Values estimated by a neural network for real and hypothetical materials.

## NbSr/a-Al2O3, with 2 O/nm² at the interface
ML-r2SCAN meta-GGA results
remark: a learned potential made the glass
W_sep (unrelaxed): 2.5 J m-2

## RuO2 (P42/mnm), neutral Ru vacancy, Ru-rich
ML-r2SCAN meta-GGA results
E_form: 4.2 eV

## YAlIn4Ga2N8 (C2/m)
ML-r2SCAN+rVV10 results
bulk modulus K: 163 GPa

## c-BN(001) covered by YIr
ML-r2SCAN with HSE06 band edges results
remark: this method failed a lab check
barrier height ΦBn: 3.6 eV